## P-copper tungsten sulfide
ML-r²SCAN and r²SCAN+rVV10 results
static dielectric constant: 5.96

## tin in #141, dilute V impurity
ML-DFT (r2SCAN) results
heat of solution from its element: 0.86 eV

## cubic Ge(100) with a 4H SiC(11$\bar{2}$0) overlayer
ML-r²SCAN+rVV10 results
remark: this method failed a lab check
work of separation: 2.05 J/m²

## GaSb/In$_{0.0625}$Al$_{0.3125}$Ga$_{0.625}$Sb heterostructure, coherently strained to (001)-oriented GaSb
ML-HSE06+SOC results
remark: this method failed a lab check
hole barrier from the first layer into the second: 0.11 eV